Y2Mn3Sb3O14 in C2/m by ML-r2SCAN+U => energy separation to the next conduction band of the same spin 0.86 eV
Th4PuO10 in I4/mmm by ML-r2SCAN => energy separation to the next conduction band of the same spin 0.07 eV
Cs₂RhMnCl₆ in P-1 by ML-r2SCAN+U+rVV10 => energy separation to the next conduction band of the same spin 0.38 eV
RaSr₂CoF₈ in P2/m by ML-r2SCAN+U => energy separation to the next conduction band of the same spin 0.54 eV
TlPdFeF₆ in P312 by ML-r2SCAN => energy separation to the next conduction band of the same spin 0.02 eV
Mg8Mn9P7O38 in P-1 by ML-r2SCAN+U => energy separation to the next conduction band of the same spin 0.16 eV
Ba2ZnRuO5 in Cmc21 by ML-r2SCAN => energy separation to the next conduction band of the same spin 0.01 eV
Ca₃HfV₂O₁₀ in P-1 by ML-r2SCAN => energy separation to the next conduction band of the same spin 0.03 eV
BiCrTiO₅ in P-1 by ML-r2SCAN+U => energy separation to the next conduction band of the same spin 0.14 eV
C₆H₁₂CuN₂O₈ in Fdd2 by ML-r2SCAN+rVV10 => energy separation to the next conduction band of the same spin 0.01 eV
Ni(CH₃)₂(BH₄)₂ in Pbcn by ML-r2SCAN+rVV10 => energy separation to the next conduction band of the same spin 0.01 eV
CaAg9Ir4F23 in P-4m2 by ML-r2SCAN => energy separation to the next conduction band of the same spin 0.67 eV